Machine-learning estimates, not calculations

1. ThNi2 (10-11)/RbCl (110) stack: ML-estimated r2SCAN+rVV10 (remark: this method failed a lab check: work of separation) work of separation 0.5 J m-2
2. cubic ZnS (110)/cubic GeTe (110) stack: ML-estimated r2SCAN+rVV10 work of separation 0.3 J m-2